Note: every value here is a machine-learned estimate of the named method's result; none was calculated or measured. Some random noise has been added.

According to estimated HSE06, the neutral-pair binding energy for a pair of adjacent defects in SiGe (F-43m) comprising substitutional Cr on the Ge site and substitutional Zn on the Ge site equals about 0.5 eV.
If estimated HSE06 is used for the nearest-neighbour configuration of a single Re atom replacing Ge and interstitial Fe in SiGe, the resulting complex binding energy (sum of the two neutral formation energies minus that of the neutral pair) is about 1.8 eV.
The estimated HSE06 number for the stepwise interstitial binding energy of the W_i defect attached to a dopant-vacancy complex of composition CV in Si (Fd-3m) (remark: all defects neutral) is 4.3 eV.
Our estimated HSE06 estimate of the binding energy of the added interstitial for an interstitial Ti atom added to the C3V complex in silicon (remark: all defects neutral) is about 5.0 eV.
Here the stepwise interstitial binding energy for germanium containing a single Mo interstitial attached to a complex of one vacancy and three As on adjoining lattice sites (remark: all defects neutral) is given by estimated HSE06 as 2.26 eV.
Property: pair binding energy (neutral charge states, negative if unbound); system: an interstitial C atom and the Ba_Si substitutional defect on neighbouring sites in silicon; estimated HSE06 value: 1.6 eV.
